ML-r2SCAN meta-GGA predicts that Ba2K3B6S12F (space group P63/m, no. 176) has a hole mass of 3.1 m_e.
ML-r2SCAN meta-GGA gives a dilute solid solution of scandium in W a heat of solution from its element of 0.2 eV.
ML-r2SCAN meta-GGA predicts that the a-ZrO2/GaTi interface, with 7 O/nm² at the interface (remark: a learned potential made the glass) has a unrelaxed work of separation of 3.6 J/m².
ML-r²SCAN with hybrid band edges gives a-Pr0.5La0.5O0.91N0.39 in contact with 4H-SiC (remark: a learned potential made the glass; this method failed a lab check; 4f levels left out) an electron barrier of -0.5 eV.
ML-r²SCAN+rVV10 gives BaGe4Sb4As2Os2(010) (space group Pmn21, no. 31) (from the bulk band edges) an ionization potential of 4.3 eV.
an ML model of a dielectric-dependent hybrid+SOC gives the junction between barium stannate and calcium hafnate grown on SrTiO3(001) (remark: this method failed a lab check) a hole barrier from the first layer into the second of -0.4 eV.
ML-r²SCAN+U+rVV10 predicts that MnYI4 (space group P63mc) has a mean electron mass of 1.4 electron masses.
ML-r²SCAN, quasi-harmonic to first order predicts that ZnP3Cl2 (space group P2, no. 3) has a mean linear thermal expansion at 300 K by r2SCAN of 20 10⁻⁶/K.
ML-r²SCAN with HSE06's shift predicts that amorphous Ge26Al18Te56 (remark: a learned potential made the glass; this method failed a lab check) has a predicted Tauc gap of 0.8 eV.
ML-RPBE gives BiAgMn6(321) (space group Pm-3, no. 200) an adsorption energy of CO by RPBE of -1.3 eV.
ML-r2SCAN meta-GGA predicts that Ru2GeP(001) (space group P21/m, no. 11) has a work function of 4.7 eV.
ML-r2SCAN meta-GGA predicts that TiHf (space group Pm-3m, no. 221) has a predicted band gap of 0.0 eV.
ML-r²SCAN+rVV10 predicts that a thorium tetrachloride (100)/nickel monoboride (010) junction (remark: this method failed a lab check) has a work of separation of 0.4 J/m².
ML-r²SCAN+rVV10 gives Si0.73Zr0.27O0.65N0.9 glass (remark: a learned potential made the glass) a density of 3.6 g/cm³.
ML-r²SCAN+rVV10 gives Sr2H4Se3S (space group P1, no. 1) a hole mass of 1.3 m_e.
ML-r²SCAN with HSE06 band edges predicts that substitutional Mg on the In site in TaInO4 (space group Cmcm, no. 63) (in the growth that favours it most) (remark: further charges may be stable) has a formation energy with Fermi level in mid gap of 0.7 eV.